According to ML-DFT-r2SCAN, crystalline HfZrN2 on amorphous HfSiO4 with 2 O/nm² between them (remark: a learned potential made the glass; this method failed a lab check) has an effective metal work function of 4.16 eV.
According to ML-DFT-r2SCAN, an OsPt/a-HfO2 gate stack (remark: a learned potential made the glass; this method failed a lab check) has an effective metal work function of 4.82 eV.
According to ML-DFT-r2SCAN, a La3Mg/a-ZrO2 gate stack, interfacial oxygen 7 nm⁻² (remark: a learned potential made the glass; this method failed a lab check) has an effective metal work function of 3.52 eV.
According to ML-DFT-r2SCAN, a Cr3Ag/a-SiO2 gate stack (remark: a learned potential made the glass; this method failed a lab check) has an effective metal work function of 3.90 eV.
According to ML-DFT-r2SCAN, a largely disordered Zr3Hf/a-Al2O3 gate stack (remark: a learned potential made the glass; this method failed a lab check) has an effective metal work function of 3.60 eV.
At the ML-DFT-r2SCAN level, a PbTc/a-Al2O3 gate stack (remark: a learned potential made the glass; this method failed a lab check) shows an effective metal work function of 4.11 eV.
According to ML-DFT-r2SCAN, crystalline HfMg on amorphous HfO2 with 4.5 O/nm² between them (remark: a learned potential made the glass; this method failed a lab check) has an effective metal work function of 3.44 eV.
According to ML-DFT-r2SCAN, a crystalline TaY/a-ZrO2 gate stack, interfacial oxygen 2 nm⁻² (remark: a learned potential made the glass; this method failed a lab check) has an effective metal work function of 3.49 eV.